Q: What does ML-r2SCAN+rVV10 give for BiRb2Cs4Sb (P-6m2)?
A: The electron effective mass along the c axis is 0.18 mₑ.